Estimates, from a fitted model

# ML-estimated band gap [eV]; ML-estimated average volume per atom [Å³/atom]; ML-estimated enthalpy of formation [eV/atom]; ML-estimated Debye temperature [kelvins]
P4/nmm MgBiSO | 1.37 18.43 -1.49 253
P21/c VAgS4 | 1.11 19.89 -0.52 231
AgCsGeS3 | 2.62 28.1 -0.76 169
Sb2Te3F7 | 2.25 20.7 -1.73 174
Tl2ZnGeSe4 | 1.49 26.2 -0.49 161
Na2In2SnSe6 | 2.20 29.4 -0.78 158
Sr3Ta5NO14 | 3.02 13.18 -3.12 440
K2SnMoO6 | 2.68 13.35 -2.10 506
Pr2ZnIrO6 | 0.75 12.38 -2.51 352
H2Ti2Hg3O8 | 3.11 12.40 -1.64 234
CsPd | 1.75 35.5 -0.08 107
RhMg3As3 | 0.84 19.37 -0.61 311
FeAl2 | 0.20 13.07 -0.30 596
BiOCl0.56Br0.44 | 2.93 19.50 -1.31 187
InClO2 | 3.33 17.15 -1.13 240
Na4SrTa2Fe2O11 | 2.17 12.28 -2.51 474